# ML estimates (not simulated directly)

TaO3H in P1; ML-HSE; clamped-ion dielectric permittivity ε(∞) 4.07